Estimated by a model fitted to DFT

Compound, System, Theory, Binding energy Eb (positive if bound) for Fermi energy at the valence band edge [eV]
zinc-blende silicon carbide, Vac(Si)–Ni(i) complex, ML-predicted DFT-HSE06, 2.08